Within ML-r²SCAN+rVV10, non-crystalline 59ZnO–21SiO2–15WO3–5GeO2 (mol%) (remark: a learned potential made the glass) is found to have a per-atom formation energy of -2.09 eV/atom.
A Sc-on-Se antisite in ScAsSe3 in R3m was studied in ML-DD-RSH-CAM (remark: further charges may be stable), where its trap level E_t − E_v (0/1-) equals 0.88 eV.
Within ML-r²SCAN with HSE06's shift, non-crystalline S41Ge59 (remark: a learned potential made the glass; this method failed a lab check) is found to have an estimated Tauc gap energy E_T of 0.67 eV.
Within ML-r²SCAN+rVV10, amorphous Ga46Sn36W18 oxide (remark: a learned potential made the glass) is found to have a ρ of 6.04 g/cm^3.